Estimates for ideal, clean interfaces

Compound, Theory, Remark, Work of separation [J/m²]
Fm-3m LiI (111) deposited on P-3m1 La2O2S (0001), surrogate r2SCAN+rVV10, -, 0.9
P-3m1 PtSe2 (0001) deposited on Cmce LaOS (111), surrogate r2SCAN+rVV10, this method failed a lab check: work of separation, 0.5
Fm-3m Pt (111) deposited on I4/mmm La2BiO2 (101), surrogate r2SCAN+rVV10, -, 2.4
Pt3Sn (111)/MoSi2 (110), surrogate r2SCAN+rVV10, "this method has passed no lab check, and failed one on pairs that react", 3.6
P63/mmc Ru (10-10) deposited on Cmcm TaB (010), surrogate r2SCAN+rVV10, -, 6
Pm-3m SrMg (111) deposited on Cmcm CaTi2O4 (010), surrogate r2SCAN+rVV10, -, 1.8
P-3m1 SrZn2P2(0001) on P-3m1 Ge2Sb2Te5(0001), surrogate r2SCAN+rVV10, -, 0.5
Cu3Au (111)/Nb2O5 (100), surrogate r2SCAN+rVV10, this method failed a lab check: a work of adhesion's change between two substrates, 1.2
Pnma BiF3(101) on P-62m CaAgP(10-10), surrogate r2SCAN+rVV10, -, 1.8
Pm-3m PrMg (100) deposited on P4/nmm WO3 (001), surrogate r2SCAN+rVV10, this method failed a lab check: work of separation, 4.1
P-6m2 WC (11-20) deposited on P63/mcm Ti5Si3 (0001), surrogate r2SCAN+rVV10, -, 4.3
P-43m Cu3NbS4 (110) deposited on Pnma NaMgF3 (001), surrogate r2SCAN+rVV10, -, 0.7
P6/mmm NdGa2 (10-11) deposited on Pnma LaYO3 (100), surrogate r2SCAN+rVV10, this method failed a lab check: work of separation, 1.5
Fm-3m Co(100) on Fd-3m Bi2Ir2O7(100), surrogate r2SCAN+rVV10, -, 2
P63/mmc Os (0001) deposited on Pm-3m BaNbO3 (111), surrogate r2SCAN+rVV10, -, 3.6
Pmmn TaNi3 (010) deposited on Pnma BiF3 (010), surrogate r2SCAN+rVV10, this method failed a lab check: work of separation, 1.6
TiAl (101)/Mo-terminated Mo3Si (110), surrogate r2SCAN+rVV10, "this method has passed no lab check, and failed one on pairs that react", 4.2
C2/m Ni3Sn4 (20-1) deposited on P-3m1 BaMg2Sb2 (0001), surrogate r2SCAN+rVV10, this method failed a lab check: work of separation, 1.3
Pm-3m CoGa (111) deposited on Pmmn TaNi3 (010), surrogate r2SCAN+rVV10, -, 4.8
Nb (110)/graphite-type C (0001), surrogate r2SCAN+rVV10, this method failed its lab check, 1
P6/mmm NbAu2 (11-20) deposited on I4/mmm WSi2 (101), surrogate r2SCAN+rVV10, -, 3.5
Pm-3m NiAl (110) deposited on Pnma CoB (110), surrogate r2SCAN+rVV10, -, 4.2
I4/mmm ZrH2 (101) deposited on P-3m1 MgAl2C2 (0001), surrogate r2SCAN+rVV10, this method failed a lab check: work of separation, 2.5
I4/mmm In (110) deposited on Pm-3m NdHg (100), surrogate r2SCAN+rVV10, -, 2.2
Pnma HfSi(210) on P21/m ZrSe3(001), surrogate r2SCAN+rVV10, this method failed a lab check: work of separation, 1.1
I4/mmm Y2BiO2 (001) deposited on I-4 Zr3Te (100), surrogate r2SCAN+rVV10, -, 2.4
Pm-3m SmRh (110) deposited on R-3m B (11-20), surrogate r2SCAN+rVV10, this method failed a lab check: work of separation, 3.6
P-3m1 Ag2F(01-11) on Fm-3m Au(111), surrogate r2SCAN+rVV10, -, 1.6
I4/mmm In(001) on I4/mcm Nb5Si3(110), surrogate r2SCAN+rVV10, -, 2.7
Fm-3m YP (100) deposited on P6/mmm TiB2 (10-11), surrogate r2SCAN+rVV10, -, 2.2
P21/m TaSe3(001) on F-43m CdS(110), surrogate r2SCAN+rVV10, this method failed a lab check: work of separation, 0.3
Pnma SrNbO3 (100) deposited on Pnma CaSnO3 (001), surrogate r2SCAN+rVV10, this method failed a lab check: work of separation, 3.1